compound; space group; functional; result
YCoGe2; Cmcm, orthorhombic; ML-r2SCAN, quasi-harmonic to first order; r²SCAN orientation-averaged coefficient of linear thermal expansion at 300 K 10.7 ppm/K
Tm2InFe7N3; P3121, trigonal; ML-DFT (r2SCAN); mean linear CTE at 300 K 9.7 ppm/K
Li2Tl2US4; C2/m, monoclinic; ML-r2SCAN, quasi-harmonic to first order; r²SCAN orientation-averaged coefficient of linear thermal expansion at 300 K 21.5 ppm/K
AmZr8AuO17; Pmc21, orthorhombic; ML-r2SCAN, quasi-harmonic to first order; r²SCAN orientation-averaged coefficient of linear thermal expansion at 300 K 8.0 ppm/K
In7BN8; Cm, monoclinic; ML-DFT (r2SCAN); mean linear CTE at 300 K 4.5 ppm/K
europium sesquioxide; Ia-3, cubic; ML-r2SCAN, quasi-harmonic to first order; r²SCAN orientation-averaged coefficient of linear thermal expansion at 300 K 7.5 ppm/K
ZrIr6Ga5; Cmmm, orthorhombic; ML-DFT (r2SCAN); mean linear CTE at 300 K 9.7 ppm/K
Zn3Cu5Sn2; Pmn21; ML-r2SCAN, quasi-harmonic to first order; r²SCAN orientation-averaged coefficient of linear thermal expansion at 300 K 20.5 ppm/K
Co4IrPd4; Cmcm, orthorhombic; ML-DFT (r2SCAN); mean linear CTE at 300 K 12.2 ppm/K
Sc3InCN; P-3m1, trigonal; ML-DFT (r2SCAN); mean linear CTE at 300 K 9.1 ppm/K
Ca3Hf2Mg3Sn2Pt10; Pnma, orthorhombic; ML-r2SCAN, quasi-harmonic to first order; r²SCAN orientation-averaged coefficient of linear thermal expansion at 300 K 11.7 ppm/K
filled skutterudite BaFe4Sb12; -; ML-DFT (r2SCAN); mean linear CTE at 300 K 12.4 ppm/K